ML-r2SCAN+rVV10 gives a-Ga<sub>48</sub>Si<sub>23</sub>Te<sub>29</sub> (remark: a learned potential made the glass) a formation energy per atom of 0.0 eV atom⁻¹.

ML-r2SCAN+rVV10 gives amorphous Zr77Pb12Hf8Bi3 oxide (remark: a learned potential made the glass) a formation energy per atom of -3.4 eV atom⁻¹.

ML-r2SCAN+rVV10 gives a-Si<sub>0.51</sub>B<sub>0.38</sub>Mg<sub>0.11</sub>O<sub>1.7</sub> (remark: a learned potential made the glass) a formation energy per atom of -2.8 eV atom⁻¹.

ML-r2SCAN+rVV10 gives a-HfAlScO<sub>x</sub>N<sub>y</sub> (Hf:Al:Sc = 60:25:15, O:N = 70:30) (remark: a learned potential made the glass) a formation energy per atom of -3.0 eV atom⁻¹.

ML-r2SCAN+rVV10 gives a-Sn<sub>0.36</sub>Zr<sub>0.34</sub>In<sub>0.21</sub>Ga<sub>0.09</sub>O<sub>1.85</sub> (remark: a learned potential made the glass) a formation energy per atom of -2.4 eV atom⁻¹.

ML-r2SCAN+rVV10 gives a-Ta<sub>0.31</sub>Hf<sub>0.3</sub>Te<sub>0.25</sub>La<sub>0.14</sub>O<sub>2.085</sub> (remark: a learned potential made the glass) a formation energy per atom of -2.9 eV atom⁻¹.

ML-r2SCAN+rVV10 gives a-Ba<sub>86</sub>S<sub>8</sub>Si<sub>6</sub> (remark: a learned potential made the glass) a formation energy per atom of -0.4 eV atom⁻¹.

ML-r2SCAN+rVV10 gives amorphous B36La34Si30 oxynitride with 20% N (remark: a learned potential made the glass) a formation energy per atom of -2.8 eV atom⁻¹.

ML-r2SCAN+rVV10 gives a-B<sub>0.51</sub>Al<sub>0.32</sub>Si<sub>0.17</sub>O<sub>1.585</sub> (remark: a learned potential made the glass) a formation energy per atom of -2.8 eV atom⁻¹.

ML-r2SCAN meta-GGA gives amorphous Zr63Fe28Ta9 (remark: a learned potential made the glass) a formation energy per atom of 0.1 eV atom⁻¹.

ML-r2SCAN+rVV10 gives a-C–H (78 at.% C and 22 at.% H, ρ = 2.910 g/cm³) (remark: a learned potential made the glass) a formation energy per atom of 0.4 eV atom⁻¹.

ML-r2SCAN+rVV10 predicts that a-B<sub>11</sub>Gd<sub>57</sub>O<sub>10</sub>Si<sub>22</sub> (ρ = 2.413 g/cm³) (remark: a learned potential made the glass) has a formation energy per atom of -0.8 eV atom⁻¹.

ML-r2SCAN+rVV10 gives a-In<sub>0.85</sub>P<sub>0.15</sub>O<sub>1.65</sub> (remark: a learned potential made the glass) a formation energy per atom of -1.9 eV atom⁻¹.

ML-r2SCAN+rVV10 predicts that amorphous Hf49Al19Sr18Si14 oxide (remark: a learned potential made the glass) has a formation energy per atom of -3.5 eV atom⁻¹.

ML-r2SCAN+rVV10 predicts that a-AlBSiO<sub>x</sub>N<sub>y</sub> (Al:B:Si = 43:30:27, O:N = 66:34) (remark: a learned potential made the glass) has a formation energy per atom of -2.3 eV atom⁻¹.

ML-r2SCAN meta-GGA gives amorphous Ir44Ta45Si11 (remark: a learned potential made the glass) a formation energy per atom of -0.4 eV atom⁻¹.

ML-r2SCAN+rVV10 predicts that a-HfSiO<sub>x</sub>N<sub>y</sub> (Hf:Si = 73:27, O:N = 67:33) (remark: a learned potential made the glass) has a formation energy per atom of -2.8 eV atom⁻¹.

ML-r2SCAN+rVV10 gives amorphous Fe55Ti26Sn19 oxynitride with 20% N (remark: a learned potential made the glass) a formation energy per atom of -2.0 eV atom⁻¹.

ML-r2SCAN+rVV10 predicts that amorphous Al53Hf32Y15 oxynitride with 50% N (remark: a learned potential made the glass) has a formation energy per atom of -2.5 eV atom⁻¹.

ML-r2SCAN+rVV10 gives amorphous La53Si27Y11P9 oxide (remark: a learned potential made the glass) a formation energy per atom of -3.5 eV atom⁻¹.

ML-r2SCAN+rVV10 gives a-Ge<sub>46</sub>S<sub>5</sub>Se<sub>49</sub> (remark: a learned potential made the glass) a formation energy per atom of -0.1 eV atom⁻¹.

ML-r2SCAN+rVV10 gives amorphous B16Te66Se18 (remark: a learned potential made the glass) a formation energy per atom of 0.0 eV atom⁻¹.

ML-r2SCAN meta-GGA gives amorphous Mg48Nb26W20N6 (remark: a learned potential made the glass) a formation energy per atom of 0.2 eV atom⁻¹.

ML-r2SCAN meta-GGA predicts that amorphous Cu<sub>31</sub>Fe<sub>12</sub>W<sub>57</sub> alloy (remark: a learned potential made the glass) has a formation energy per atom of 0.4 eV atom⁻¹.